Values estimated by a neural network

With ML-r²SCAN + SOC, we obtain for MgCa3Ge2O8 (C2/c) a r2SCAN band gap with spin-orbit coupling of 4.55 eV.

Calculations on PtPd6Ni (P4/mmm) with ML-r2SCAN meta-GGA yield a maximum spin moment within an atomic sphere of 1.21 μB.

With ML-r2SCAN meta-GGA, we obtain for Y6Si (P21/m) an average volume per atom of 30.5 Å^3/atom.

Calculations on Cr2Ce2C3 (C2/m) with ML-r2SCAN meta-GGA yield a total magnetic moment per atom of 0.001 μB per atom.

Calculations on AuPt4PdMg2 (Pmmm) with ML-r2SCAN meta-GGA yield a resistivity–mean free path product along the best axis of 8.0 ×10⁻¹⁶ Ω m².

With ML-r2SCAN meta-GGA, we obtain for NbLa4N4 (I4/m) an average volume per atom of 18.7 Å^3/atom.

Calculations on IrCa3Sn2 (Imma) with ML-r2SCAN meta-GGA yield an interband contribution to ε_2 at 1.5 eV of 14.5.

With ML-r2SCAN meta-GGA, we obtain for Pd6Cu4Ba (P-6m2) a Fermi-surface rms average of v_F of 4.50 ×10⁵ m/s.